Q: What does ML-DFT (r2SCAN) give for Au$_{2}$Ca$_{3}$Ge [P$\bar{3}$m1, No. 164]?
A: The plasma energy is 3.97 eV.